Surrogate-model predictions for materials that may not exist (not simulated directly):

Task: estimate the ML-DFT (r2SCAN) result for amorphous Zr40H43Ti12N5 at 2.484 g/cm³ (remark: a learned potential made the glass).
Answer: static dielectric constant 17.2

Q: What does ML-DFT (r2SCAN) give for amorphous AlInSbSe (atomic ratio Al:In:Sb:Se = 31:17:18:34) (remark: a learned potential made the glass)?
A: The static dielectric constant is 18.3.

Q: What does ML-DFT (r2SCAN) give for amorphous Zn67S26Ti7 oxide (remark: a learned potential made the glass)?
A: The static dielectric constant is 10.8.

Task: estimate the ML-DFT (r2SCAN) result for amorphous Zr14.7Ti13Hf5.7O66.7 (remark: a learned potential made the glass).
Answer: static dielectric constant 24.7